# Learned estimates of DFT results for materials that may not exist (not first-principles results)

crystal; space group; case; method; surface energy γ [J m⁻²]
Ti7Se4; C2/m; (11-1) surface plane; ML-r2SCAN; 0.92
Al3Si2; P4/mbm; (301) surface plane; ML-r2SCAN; 0.89
Pr2Si2S7; P-1; (010) surface plane; ML-r²SCAN+rVV10; 0.50
Pd6Ni5Cu3Mg2; R-3m; (01-18) surface plane; ML-PBEsol; 1.75